Machine-learning estimates, not calculations

formula  method  remark  work of separation [J m-2]
rhombohedral Zr3O(0001)/cubic GaAs(110)  ML-predicted r2SCAN+rVV10  this method failed a lab check: work of separation  2.82